Estimates for ideal, clean interfaces

film of Ir(111) [Fm-3m] on Pd4Se(001) [P-421c] by ML-predicted r2SCAN+rVV10 → W_sep 3.78 J/m^2
film of PdCoO2(01-12) [R-3m] on SrAs(10-10) [P-62m] by ML-predicted r2SCAN+rVV10 (remark: this method failed a lab check: work of separation) → W_sep 1.78 J/m^2
film of WC(10-10) [P-6m2] on TaBO4(110) [I41/amd] by ML-predicted r2SCAN+rVV10 (remark: this method failed a lab check: work of separation) → W_sep 1.15 J/m^2
film of ErMg(100) [Pm-3m] on NaF(100) [Fm-3m] by ML-predicted r2SCAN+rVV10 (remark: this method failed a lab check: work of separation) → W_sep 0.5 J/m^2
film of SrRuO3(010) [Pnma] on BaO(100) [Fm-3m] by ML-predicted r2SCAN+rVV10 (remark: this method failed a lab check: work of separation) → W_sep 3.13 J/m^2
film of YPt3(110) [Pm-3m] on CuGaSe2(110) [I-42d] by ML-predicted r2SCAN+rVV10 (remark: this method failed a lab check: work of separation) → W_sep 2.14 J/m^2
film of BeS(111)A [F-43m] on GaGeTe(0001) [R-3m] by ML-predicted r2SCAN+rVV10 → W_sep 0.3 J/m^2
film of Si3N4(0001) [P63/m] on SmSI(0001) [R-3m] by ML-predicted r2SCAN+rVV10 → W_sep 0.56 J/m^2
film of MoC(10-10) [P-6m2] on W(110) [Im-3m] by ML-predicted r2SCAN+rVV10 → W_sep 6.15 J/m^2
Sb(0001)/O-terminated PtCoO2(0001) (delafossite structure) stack by ML-predicted r2SCAN+rVV10 (remark: this method has passed no lab check, and failed one on pairs that react) → W_sep 1.45 J/m^2
film of LiTl(110) [Pm-3m] on PtSi(101) [Pnma] by ML-predicted r2SCAN+rVV10 → W_sep 2.03 J/m^2
P-62m Pt2Ge(10-10) on C2/c Cu6Sn5(001) by ML-predicted r2SCAN+rVV10 → W_sep 2.62 J/m^2
film of CaSe(100) [Fm-3m] on CuRhO2(01-12) [R-3m] by ML-predicted r2SCAN+rVV10 → W_sep 1.14 J/m^2
film of YPO4(100) [I41/amd] on HfO2(101) [P42/nmc] by ML-predicted r2SCAN+rVV10 → W_sep 1.71 J/m^2
P63/mmc WS2(0001) on R-3m RbSmSe2(0001) by ML-predicted r2SCAN+rVV10 → W_sep 0.28 J/m^2
film of Sm2O2S(0001) [P-3m1] on InSe(0001) [P63/mmc] by ML-predicted r2SCAN+rVV10 → W_sep 0.41 J/m^2
film of PaIr3(110) [Pm-3m] on TiN(100) [Fm-3m] by ML-predicted r2SCAN+rVV10 → W_sep 3.22 J/m^2
film of InP(110) [F-43m] on Rb2PtCl6(110) [Fm-3m] by ML-predicted r2SCAN+rVV10 → W_sep 0.29 J/m^2
film of In(101) [I4/mmm] on Pd2B(101) [Pnnm] by ML-predicted r2SCAN+rVV10 → W_sep 2.22 J/m^2
film of MgPdF6(01-12) [R-3] on Ca2PI(0001) [R-3m] by ML-predicted r2SCAN+rVV10 → W_sep 0.48 J/m^2
film of CaO2(001) [I4/mmm] on Sr3SiO(010) [Pnma] by ML-predicted r2SCAN+rVV10 → W_sep 1.36 J/m^2
Be(0001) on SrO(001) (rock salt structure) by ML-predicted r2SCAN+rVV10 (remark: this method failed a lab check: a work of adhesion's change between two substrates) → W_sep 0.75 J/m^2
Ni(001)/MoO2(−101) (tugarinovite structure) stack by ML-predicted r2SCAN+rVV10 (remark: this method has passed no lab check, and failed one on pairs that react) → W_sep 2.15 J/m^2
Cmcm BaZnOS(110) on I41/amd ScPO4(100) by ML-predicted r2SCAN+rVV10 → W_sep 1.01 J/m^2